In place of calculations or measurements, all entries below give a machine-learned model's estimate of what the named method would yield. Some random noise has been added.

Within surrogate r2SCAN+rVV10, the relaxed work of separation (impurity left on the energetically preferred surface) for NiAl(110)/fluorite-type CoSi2(111) with 1/4 ML of P between film and substrate (remark: this method has passed no lab check, and failed one on pairs that react) comes to about 1.9 J/m².
Surrogate r2SCAN+rVV10 predicts the relaxed separation energy per unit area for the Co(0001)/ZrSiO4(100) (zircon structure) interface after the addition of 12.6 atoms/nm² of B (remark: this method failed a lab check: a work of adhesion's change between two substrates) to be about 1.2 J/m2.
Surrogate r2SCAN interfacial work of separation for Nb(110) in contact with LaOCl(001) (matlockite structure) across an interface containing O impurities at 1.2e15 cm⁻² (remark: not checked against measurements): about 0.3 J/m².
With the surrogate r2SCAN functional, the relaxed work of separation (impurity left on the energetically preferred surface) for Ir(001) on ReO3(110) (rhenium trioxide structure) with C at 8.4 atoms per nm² where the two meet (remark: not checked against measurements) works out to about 1.00 J/m².
The surrogate r2SCAN+rVV10 relaxed separation work for an interface holding Cl at 4.9 atoms per nm² between TiN(001) and molybdenum disilicide-type MoSi2(001) (remark: this method has passed no lab check, and failed one on pairs that react) is 0.5 J/m2.
This section concerns Nb(110) on Zr-ended orthorhombic perovskite-type CaZrO3(010) with B impurities at 6.2e14 cm⁻² between them (remark: not checked against measurements), whose work of separation (relaxed, with the impurity staying on whichever surface gives the lower energy) in surrogate r2SCAN is about 1.6 J/m2.
For the CuPd(110)-on-Mo2N(001) (anti-anatase structure) interface carrying 6.9 atoms of F per square nanometre (remark: this method has passed no lab check, and failed one on pairs that react), we find the surrogate r2SCAN+rVV10 interfacial work of separation (both surfaces relaxed, impurity retained by the one that binds it more strongly) to be about 1.6 J/m2.
The surrogate r2SCAN functional places the relaxed adhesion energy (work per area to split the interface, minimized over which surface keeps the impurity) for Sn(100) on fluorite-type CoSi2(111) with 13.9 Al atoms per square nanometre trapped beneath the film (remark: not checked against measurements) at about 1.1 J/m².
Applied to the Cu(111)-on-YF3(010) (β-YF3 structure) interface carrying an amount of C equivalent to 1/2 ML (remark: not checked against measurements), surrogate r2SCAN gives the relaxed film-substrate work of separation as 0.2 J/m2.
The surrogate r2SCAN relaxed work of separation (cost per unit area of detaching the film, with the impurity on the more favourable face) for Pd(111) deposited over a sheet density of 1.4e15 F atoms per cm² on PtCoO2(11-20) (delafossite structure) (remark: not checked against measurements) is 2.44 J/m².
This section concerns Zr-ended ZrB2(0001) (aluminium diboride structure) coated with TiN(001), with 3.8e14 atoms/cm² of O at the boundary (remark: this method has passed no lab check, and failed one on pairs that react), whose work of separation (relaxed, with the impurity staying on whichever surface gives the lower energy) in surrogate r2SCAN+rVV10 is about 1.74 J/m2.
